Predictions of a model fitted to DFT for materials that may not exist (not first-principles results)

1. PdPtH3 (Pm-3m, #221): ML-r²SCAN shear modulus 36 GPa
2. Ba4PrFe3O12 (Im-3m, #229): ML-HSE06 (remark: 4f levels left out) estimated band gap 0.0 eV